1. hexagonal DyRuAs (P63/mmc): ML-DFT (r2SCAN) average interband dielectric loss factor ε″ over the 800–2500 nm band 26.1
2. tetragonal Ba2TaPt7P3 (I-4m2): ML-DFT (r2SCAN) average interband dielectric loss factor ε″ over the 800–2500 nm band 24.7
3. tetragonal YFeB (P42/mmc): ML-DFT (r2SCAN) average interband dielectric loss factor ε″ over the 800–2500 nm band 32.2
4. monoclinic La4CaSbS2 (P2/m): ML-r²SCAN+rVV10 average interband dielectric loss factor ε″ over the 800–2500 nm band 20.4